compound & space group & functional & log moment slope with log volume \\
\hline
Ag$_2$Cr$_3$TaTe$_8$ & R-3m, rhombohedral & ML-r²SCAN & 0.54 \\
Y2MnFeO6 & P21/c & ML-r2SCAN+U & 0.17 \\
Co$_3$F$_{12}$HgMn & P-1, triclinic & ML-r2SCAN+U & 0.06 \\
Ca2CoRu4Ge3 & C2/m & ML-r²SCAN & 1.04 \\